Neural-network predictions for known or invented materials

formula; symmetry; functional; conduction-band spin splitting [meV]
La3InS6; #36; ML-r²SCAN with spin–orbit coupling; 0.2
RaAlGeH; #156; ML-r²SCAN with spin–orbit coupling; 8.9
K2Ag2GeSe4; Fddd; ML-r²SCAN with spin–orbit coupling; 0.0
Ca3NbO5; P21/c; ML-r²SCAN with spin–orbit coupling; 0.0
Cs2GaF5; #123; ML-r²SCAN with spin–orbit coupling; 0.0
Hg2H8Br3N2Cl3; #4; ML-r²SCAN with spin–orbit coupling; 0.0
Fr2Ca2US6; #12; ML-r²SCAN with spin–orbit coupling; 0.0
Sc3PtAu3S8; #61; ML-r²SCAN with spin–orbit coupling; 0.0
Y2ZrGeTe6; #5; ML-r²SCAN with spin–orbit coupling; 2.6
C10H15ClO; #4; ML-r²SCAN with spin–orbit coupling; 0.0
B7H5F2NO2; #6; ML-r²SCAN with spin–orbit coupling; 0.0
B28H32ClCuN8S4; #82; ML-r²SCAN with spin–orbit coupling; 0.0
MgAl2Ga2Hg2Se9; #115; ML-r²SCAN with spin–orbit coupling; 0.0
C7H14F2N4O2Zn; #2; ML-r²SCAN with spin–orbit coupling; 0.0
W2SeS3; #187; ML-r²SCAN with spin–orbit coupling; 6.1
NaSbI4; P2/c; ML-r²SCAN with spin–orbit coupling; 0.0
SrCaTaNbF14; P-1; ML-r²SCAN with spin–orbit coupling; 0.0
TaO(PO4); #62; ML-r²SCAN with spin–orbit coupling; 0.0
Cs3K5HgRhF14; #166; ML-r²SCAN with spin–orbit coupling; 0.0
CaAl2SiO6; #15; ML-r²SCAN with spin–orbit coupling; 0.0
AuBr; I41/amd; ML-r²SCAN with spin–orbit coupling; 0.0
Al9H18I4O2; #2; ML-r²SCAN with spin–orbit coupling; 0.0
Ag7Bi8TeP7F8; #82; ML-r²SCAN with spin–orbit coupling; 36.8
FrCsAu2O2; #2; ML-r²SCAN with spin–orbit coupling; 0.0
BaBeH4; #137; ML-r²SCAN with spin–orbit coupling; 0.0
ScSeCl; Pnma; ML-r²SCAN with spin–orbit coupling; 0.0
Ca2SnPbW2O12; P1; ML-r²SCAN with spin–orbit coupling; 2.3
Cs2CeAg2Se4; #12; ML-r²SCAN with spin–orbit coupling; 0.0
KNa3MoO5; #12; ML-r²SCAN with spin–orbit coupling; 0.0
LiGeO2F; #6; ML-r²SCAN with spin–orbit coupling; 0.0
F8H8N2; #19; ML-r²SCAN with spin–orbit coupling; 0.0
K3VS4; #114; ML-r²SCAN with spin–orbit coupling; 0.0